These calculated values have been blurred a little, so none is exact

Compound  Case  Functional  Binding energy of the neutral pair [eV]
wurtzite BeO  substitutional B on the Be sublattice next to a Li atom occupying a Be site  approximate HSE06  8.22